Surrogate-model predictions

According to estimated HSE06, the C_P-Be_i complex in zinc-blende InP has a binding energy with the Fermi level at the conduction band's bottom of 1.24 eV. At the ML-HSE06 level, a single Pd atom replacing Si and substitutional Pd on the Si site side by side in silicon shows a complex binding energy for total charge -2 of 1.04 eV. At the ML-estimated HSE06 level, bromine at an oxygen site beside aluminum on the hafnium site in monoclinic HfO2 (P21/c) shows a binding energy at E_F = mid-gap of 1.7 eV. According to ML-predicted HSE06, a complex of Si on the Al site and a Cl atom at an interstitial site in wurtzite AlN (P63mc) has a stabilization energy of the pair in Si_Al(+1) + Cl_i(0) → Si_Al–Cl_i(+1) of 0.29 eV. According to estimated HSE06, Be at a B site next to a Ni atom at an interstitial site in cubic BN has a binding energy of the neutral pair of 4.56 eV. According to ML-estimated HSE06, a complex of lithium substituting for indium and a H_i interstitial in CuAu-I ordered InGaAs2 (P-4m2) (an ordered alloy) has a binding energy when E_F lies at mid-gap of 1.14 eV. At the ML-HSE06 level, Cd on the Zn sublattice immediately neighbouring substitutional La on the Zn site in B4 ZnO shows a binding energy at E_F = mid-gap of 0.06 eV. At the ML-estimated HSE06 level, the nearest-neighbour pair of Be occupying one Si site and the B_Si substitutional defect in hafnon, HfSiO4 shows a binding energy with pair and constituents neutral of 1.19 eV. According to ML-estimated HSE06, a vacant O site with Y occupying one Ga site as its nearest neighbour in InGaZnO4 (P2/m) (an ordered alloy) has an energy released by the reaction Y_Ga(0) + v_O(+2) → Y_Ga–v_O(+2) of 0.17 eV. At the ML-predicted HSE06 level, Ge on Sc's site next to La on Sc's site in cubic Sc2O3 shows a binding energy (positive if they attract) (Ge_Sc(+1) + La_Sc(+1) → Ge_Sc–La_Sc(+2)) of 0.34 eV. According to surrogate HSE06, the first-neighbour pair formed by an extra Co atom between lattice sites and an interstitial H atom in CaF2 (Fm-3m) has a binding energy (positive if they attract) (Co_i(+2) + H_i(+1) → Co_i–H_i(+3)) of -0.79 eV. At the surrogate HSE06 level, Ca substituting for Be paired with an extra, interstitial O atom in wurtzite BeO (P63mc) shows a binding energy at E_F = mid-gap of 0.89 eV.